Calculated results with some random noise added

We ran approximate HSE06 on P incorporated on the Si sublattice paired with P incorporated on the Si sublattice in hafnon (hafnium silicate) (remark: some electrons of P_Si–P_Si(-4) may be the host's own; P_Si–P_Si(-4) may not be converged) and found that its transition level above valence band (-2/-4) is 6.85 eV.
We ran approximate HSE06 on a vacant Be site paired with Li incorporated on the Be sublattice in bromellite (beryllium oxide) (remark: Li_Be–v_Be(+1) can rearrange into a lower defect; Li_Be–v_Be can rearrange into a lower defect) and found that its transition level above valence band (+1/0) is 0.49 eV.
When N at an interstitial site paired with F incorporated on the O sublattice in m-hafnium oxide is calculated with approximate HSE06 (remark: F_O–N_i(-2) can rearrange into a lower defect; F_O–N_i can rearrange into a lower defect), the transition level above valence band (0/-2) is 3.06 eV.
We ran approximate HSE06 on Si incorporated on the B sublattice paired with Be incorporated on the B sublattice in hexagonal boron nitride and found that its transition level above valence band (+1/0) is 0.21 eV.